Surrogate-model predictions for known or invented materials

With ML-DFT-r2SCAN, we obtain for AuScS2 (P2/c) a mh* of 0.50 m0.